Estimates for ideal, clean interfaces

Task: estimate the ML-estimated r²SCAN+rVV10 result for a hexagonal WC(11-20)/tetragonal CuAl<sub>2</sub>(101) junction.
Answer: work of separation 3.63 J/m²

Q: What does ML-estimated r²SCAN+rVV10 give for a γ-Ni(100)/orthorhombic Cu<sub>3</sub>Sn(001) junction?
A: The work of separation is 3.13 J/m².

Q: What does ML-estimated r²SCAN+rVV10 give for a cubic ErSb(100)/cubic PbF<sub>2</sub>(111) junction (remark: this method failed a lab check: work of separation)?
A: The work of separation is 0.86 J/m².

Q: What does ML-estimated r²SCAN+rVV10 give for a hexagonal MoP(10-11)/α-Ga(001) junction?
A: The work of separation is 2.47 J/m².

Q: What does ML-estimated r²SCAN+rVV10 give for Mo(110) on top of PdSi(111) (MnP structure) (remark: this method has passed no lab check, and failed one on pairs that react)?
A: The work of separation is 3.96 J/m².

Q: What does ML-estimated r²SCAN+rVV10 give for P4132 Nb3Al2C(100) on Fm-3m MgS(100) (remark: this method failed a lab check: work of separation)?
A: The work of separation is 1.27 J/m².

Task: estimate the ML-estimated r²SCAN+rVV10 result for a hexagonal ZrB<sub>2</sub>(0001)/orthorhombic PtF<sub>4</sub>(100) junction (remark: this method failed a lab check: work of separation).
Answer: work of separation 7.06 J/m²

Task: estimate the ML-estimated r²SCAN+rVV10 result for a cubic V<sub>3</sub>Sn(100)/orthorhombic SrCaSn(100) junction (remark: this method failed a lab check: work of separation).
Answer: work of separation 1.67 J/m²